Ag and Se on each other's sites in La5Al5Ag2Se16 in P-42m (charge: 0) was studied in ML-r2SCAN+rVV10, where its formation energy of a close antisite pair equals 2.75 eV.

Within ML-r2SCAN+rVV10, Ge and S on each other's sites in GaGeS3 in C2/m (charge: 0) is found to have a formation energy of a close antisite pair of 2.72 eV.